# Output of a DFT surrogate for materials that may not exist (not first-principles results)

[ML-r2SCAN+rVV10] MoB2Te4 [R3], (0001) surface: surface formation energy = 0.1 J m-2